crystal	space group	system	functional	remark	result
Ba₂Gd₃In₅Ni₁₂Ag₄	Ima2, No. 46	(001) face	ML-r²SCAN	-	work function 2.43 eV
La₃NiSi₅	Imma, No. 74	-	ML-r²SCAN	-	rigidity modulus 60 GPa
RuAl₃	C2/m, No. 12	(20-1) face	ML-r²SCAN	-	work function 4.17 eV
Zr₄V₃Re₂Bi₂Mo	R-3m, No. 166	(01-12) face	ML-r²SCAN	-	specific surface energy 1.93 J m⁻²
Cs2Na4Li6NiMoAs6	I222	-	ML-r2SCAN+rVV10	-	electron effective mass m* 2.03 m_0
ordered Rb₀.₇₅K₀.₂₅Cl	Cmmm, No. 65	-	ML-r2SCAN+rVV10	-	electron effective mass m* 0.43 m_0
Cr₂FeNi₂MoO₁₁	P-1, No. 2	-	ML-HSE06	-	high-frequency relative permittivity 5.74
SrSn(AlO₃)₂	R-3, No. 148	-	ML-r²SCAN	-	ε(0) 9.2
GaGeScSe	P3m1, No. 156	-	ML-HSE06	-	predicted band gap E_g 0.42 eV
amorphous Sn48In30B14Ga8 oxide	-	-	ML-r2SCAN+rVV10	a learned potential made the glass	energy of formation -1.87 eV atom⁻¹
amorphous B-K-Si-Al-O (cation ratio B:K:Si:Al = 53:27:15:5)	-	-	ML-r2SCAN with HSE06's shift	a learned potential made the glass; this method failed a lab check	predicted Tauc gap 6.77 eV
Pnma BaCu₂Se₂(101)/I-42d AgGaS₂(101) interface	-	-	ML-r2SCAN+rVV10 with HSE06 band edges	-	valence band offset of BaCu₂Se₂ with respect to AgGaS₂ 0.92 eV
amorphous Ti₂₀.₄Si₁₃.₁Ta₃.₅Ca₁.₅O₃₀.₈N₃₀.₈	-	-	ML-r2SCAN with HSE06's shift	a learned potential made the glass; this method failed a lab check	predicted Tauc gap 3.20 eV
P4/mmm FeNi(100) on P-3m1 SrZn2As2(0001)	-	-	ML-r2SCAN+rVV10 with HSE06 band edges	this method failed a lab check	n-type barrier height 0.48 eV
amorphous Zn33Sn32W18In17 oxide	-	-	ML-r²SCAN	a learned potential made the glass	static dielectric constant 15.1
Mo3Se2S4	P-6m2	-	ML-r2SCAN+rVV10, without spin-orbit coupling, averaged at 300 K, over all directions	-	average hole effective mass 1.00 m_0
AgNbO₃/LaAl₀.₅Sc₀.₅O₃ interface (substrate: KTaO₃(001))	-	-	an ML model of a dielectric-dependent hybrid+SOC	this method failed a lab check	valence band offset of AgNbO₃ with respect to LaAl₀.₅Sc₀.₅O₃ 0.87 eV
amorphous B43Mo24W33	-	-	ML-r²SCAN	a learned potential made the glass	energy of formation -0.01 eV atom⁻¹
Be(0001) deposited on α-cristobalite-structured SiO₂(111)	-	-	ML-r2SCAN+rVV10	this method failed a lab check	ideal work of separation 0.54 J m⁻²
CaRh₆Sn₃Si	P-6m2, No. 187	-	ML-r²SCAN	-	formation enthalpy -0.66 eV atom⁻¹
spinel MgSc₂Te₄	-	(100) face	ML-r2SCAN+rVV10	-	VBM depth below vacuum 5.58 eV
ordered Sc₀.₇₅In₀.₂₅N	P3m1, No. 156	-	ML-r²SCAN	-	formation enthalpy -1.57 eV atom⁻¹
SrSn₀.₅Ti₀.₅O₃/KTaO₃ interface (substrate: Ba₀.₅Sr₀.₅TiO₃(001))	-	-	an ML model of a dielectric-dependent hybrid+SOC	this method failed a lab check	valence band offset of SrSn₀.₅Ti₀.₅O₃ with respect to KTaO₃ -0.13 eV
antimony	R-3m, No. 166	Bi as a dilute alloying solute	ML-r2SCAN+rVV10	-	solution energy referenced to the solute's elemental chemical potential 0.19 eV
SrAg₃Al₂	Cmcm, No. 63	-	ML-r²SCAN	-	predicted band gap E_g 0.00 eV
ordered Zn₂CuTe₂.₂₅Se₀.₇₅	Pm, No. 6	-	ML-r2SCAN+rVV10	-	formation enthalpy -0.40 eV atom⁻¹
Ac₂CuMnO₆	C2/m, No. 12	-	ML-r2SCAN+U	-	electron effective mass m* 0.90 m_0
In3PS3	Cmc21	(100) surface	ML-r²SCAN	-	specific surface energy 0.47 J m⁻²
amorphous S-Se-Ge-Sb (25 at.% Se, 20 at.% Ge and 10 at.% Sb, balance S)	-	-	ML-r²SCAN	a learned potential made the glass	static dielectric constant 8.7
Pr3InO6	Cmc21	In and Pr on each other's sites, charge: 0	ML-r²SCAN	-	total energy change on exchanging the positions of two nearby atoms 1.29 eV
CdSe(000-1) with a CuSe₂ overlayer	-	-	ML-r2SCAN with HSE06 band edges	this method failed a lab check	n-type barrier height 0.68 eV
Tb3Zn11	Immm	(123) surface	ML-RPBE	-	ΔE_OH* (RPBE) -1.33 eV